Rough figures, taken from calculations and perturbed at random

Task: estimate the approximate DFT-HSE06 result for the Si-Si pair (Si<sub>B</sub>–Si<sub>B</sub>) in h-BN (remark: Si_B–Si_B(-2) has rearranged away from the named sites).
Answer: transition level above valence band (0/-2) 4.81 eV

Q: What does approximate DFT-HSE06 give for the Al-Si pair (Al<sub>Y</sub>–Si<sub>Y</sub>) in cubic Y<sub>2</sub>O<sub>3</sub>?
A: The transition level above valence band (+2/+1) is 1.05 eV.

Task: estimate the approximate DFT-HSE06 result for the Al-Zn pair (Al<sub>Ga</sub>–Zn<sub>Ga</sub>) in GaN.
Answer: transition level above valence band (0/-1) 1.21 eV

Task: estimate the approximate DFT-HSE06 result for the C-Y pair (C<sub>O</sub>–Y<sub>Hf</sub>) in m-HfO<sub>2</sub>.
Answer: transition level above valence band (0/-2) 3.92 eV

Q: What does approximate DFT-HSE06 give for a vacancy of Si next to interstitial H in β-Si3N4 in P63/m (remark: the host may rearrange around v_Si–H_i(+1); the host may rearrange around v_Si–H_i(0))?
A: The transition level above valence band (+1/0) is 0.21 eV.

Task: estimate the approximate DFT-HSE06 result for the La-Ta pair (La<sub>Hf</sub>–Ta<sub>Hf</sub>) in ZrHfO<sub>4</sub> in Pc (ordered alloy phase).
Answer: transition level above valence band (0/-1) 4.99 eV

Q: What does approximate DFT-HSE06 give for a Zn-on-Ga antisite defect in ZnGaInO<sub>4</sub> in P2/m (ordered alloy phase)?
A: The transition level above valence band (0/-1) is 0.23 eV.

Q: What does approximate DFT-HSE06 give for Ge on La's site next to interstitial O in hexagonal La2O3 in P-3m1?
A: The transition level above valence band (+3/+2) is 0.95 eV.